Machine-learning estimates, not calculations

crystal, theory, remark, work of separation [J/m²]
hexagonal NiSb (10-11) on fcc Cu (110), surrogate r2SCAN+rVV10, -, 3
tetragonal FePt (001) on C15 MgCu2 (100), surrogate r2SCAN+rVV10, -, 3.56
LaAlO3 (10−10) (rhombohedral perovskite type)/Pt (111) interface, surrogate r2SCAN+rVV10, this method failed a lab check: a work of adhesion's change between two substrates, 1.12
orthorhombic Co2Si (100) on β-W (110), surrogate r2SCAN+rVV10, -, 5.85
LaInO3 (100) (orthorhombic perovskite type)/Mg (0001) interface, surrogate r2SCAN+rVV10, this method failed a lab check: a work of adhesion's change between two substrates, 1.85
hexagonal TaB2 (10-12) on cubic TaC (100), surrogate r2SCAN+rVV10, -, 3.51
bcc V (110) on tetragonal Cu2CdSiTe4 (001), surrogate r2SCAN+rVV10, this method failed a lab check: work of separation, 2.2
B20 PdGa (100) on monoclinic ZrSe3 (001), surrogate r2SCAN+rVV10, this method failed a lab check: work of separation, 0.75